# Values estimated by a neural network for known or invented materials (not calculations)

BaFeCo3Si27Ge in Fmmm; ML-DFT (r2SCAN); unscreened plasma energy (minimum over polarisation directions): 1.40 eV
TbPd₅Si in P4/mmm; ML-DFT (r2SCAN); unscreened plasma energy (minimum over polarisation directions): 3.66 eV
ScNi₂Ga in P6₃/mmc; ML-DFT (r2SCAN); unscreened plasma energy (minimum over polarisation directions): 4.12 eV
BaZr₂O₂ in I4/mmm; ML-DFT (r2SCAN); unscreened plasma energy (minimum over polarisation directions): 1.68 eV
TiNbMoRh in P4mm; ML-DFT (r2SCAN); unscreened plasma energy (minimum over polarisation directions): 3.05 eV
Sr₄Mg₃Mn₂Cu₄Pd₅ in C2/m; ML-DFT (r2SCAN); unscreened plasma energy (minimum over polarisation directions): 2.64 eV
Rh₈Ge₂Sb in Immm; ML-DFT (r2SCAN); unscreened plasma energy (minimum over polarisation directions): 2.43 eV
SrLaSc₈Cu₂Au₂ in I-4m2; ML-DFT (r2SCAN); unscreened plasma energy (minimum over polarisation directions): 1.14 eV
Ca₆Au₅Ge in Cmmm; ML-DFT (r2SCAN); unscreened plasma energy (minimum over polarisation directions): 3.71 eV
RhPdPt in P3m1; ML-DFT (r2SCAN); unscreened plasma energy (minimum over polarisation directions): 5.94 eV
Ni3SrAl4 in P4/mmm; ML-DFT (r2SCAN); unscreened plasma energy (minimum over polarisation directions): 3.86 eV
YTaPt in P4/nmm; ML-DFT (r2SCAN); unscreened plasma energy (minimum over polarisation directions): 2.77 eV